Within ML-r2SCAN+rVV10 with HSE06 band edges, the fluorite ThO₂(110)/rhombohedral RbHoSe₂(101̄1) heterojunction, fit 3 (remark: 4f levels left out) is found to have a valence offset (film less substrate) of -1.2 eV.
the scheelite CaWO₄(001)/cubic PbS(100) heterojunction was studied in ML-r2SCAN+rVV10 with HSE06 band edges, where its valence offset (film less substrate) equals -4.0 eV.
P63/mmc MoTe2(0001) on C2/c Nb2O5(100) was studied in ML-r2SCAN+rVV10 with HSE06 band edges, where its valence offset (film less substrate) equals 3.3 eV.
the tetragonal MgF₂(101)/tetragonal Bi₂O₂Te(112) heterojunction was studied in ML-r2SCAN+rVV10 with HSE06 band edges, where its valence offset (film less substrate) equals -5.9 eV.